Estimates for ideal, clean interfaces

Compound	Theory	Remark	Work of separation per unit area [J/m^2]
P-62m Yb3Si5(10-11) on Pnma TcP3(100)	ML-estimated r2SCAN+rVV10	this method failed a lab check: work of separation	1.88
I4/m Ti5Se4(110) on Pm-3m NdCd(100)	ML-estimated r2SCAN+rVV10	-	1.65